# Values estimated by a neural network for known or invented materials (not simulated directly)

ML-DFT-r2SCAN run on Y3GaGeS7 [P63, no. 173] finished: static dielectric constant = 17
ML-r2SCAN, quasi-harmonic to first order run on Ca5Ti3SiGe3 [P4/mmm, no. 123] finished: mean linear thermal expansion at 300 K by r2SCAN = 13 10⁻⁶/K
ML-r2SCAN+rVV10 run on a-Mo13Fe11N17H59 (at.%, density 1.810 g/cm³) (remark: a learned potential made the glass) finished: Young's modulus = 77 GPa
ML-DFT-r2SCAN run on VNi3 on InAlP2(001) finished: interface energy = 0.4 J/m²
ML-r2SCAN with HSE06 band edges run on YBeGaS3O [C2/c, no. 15], S vacancy defect (remark: further charges may be stable) finished: transition level above valence band (+1/0) = 1.9 eV
ML-r2SCAN with HSE06 band edges run on ScSn2/ZnO(0001) contact (remark: this method failed a lab check) finished: electron barrier = -0.6 eV
ML-r2SCAN+rVV10 run on InBiF4 [P21/c, no. 14] finished: hole mass = 2.4 m_e
ML-r2SCAN with HSE06 band edges run on cesium tungstate [C2/m, no. 12], Nb-on-W substitution (remark: further charges may be stable) finished: transition level above valence band (0/-1) = 2.4 eV
ML-r2SCAN with HSE06's shift run on a-Si0.75Zr0.25O1.58N0.28 (remark: a learned potential made the glass; this method failed a lab check) finished: predicted Tauc gap = 4.7 eV
ML-r2SCAN+rVV10 run on lithium zinc antimonide [F-43m, no. 216], (110) surface plane finished: surface energy = 0.6 J/m²
ML-DFT-r2SCAN run on columbite-type nickel niobate finished: electronic permittivity = 5.6
ML-DFT-r2SCAN run on Y15Zr2Zn3Au5 [P2/m, no. 10] finished: shear modulus = 28 GPa
ML-r2SCAN+rVV10 run on a-Hf0.53Ta0.25Si0.22O1.82N0.2 (remark: a learned potential made the glass) finished: formation energy = -3.2 eV/atom
ML-DFT-r2SCAN run on GeOSe [I212121, no. 24] finished: hole mass = 1.2 m_e
an ML model of a learned potential run on a-La2O3–TiO2–SiO2 (36.1 mol% La2O3, 36.7 mol% TiO2, 27.2 mol% SiO2) finished: density = 5.1 g/cm³
ML-DFT-r2SCAN run on OAg3In2 [Cmcm, no. 63], (021) surface plane finished: surface energy = 0.7 J/m²